Machine-learning estimates, not calculations

We ran ML-estimated HSE06 on the Ge_Ga-Zr_Zn complex in InGaZnO4 (P2/m) (an ordered alloy) and found that its pair binding energy for a Fermi level at the conduction band's bottom is -0.54 eV.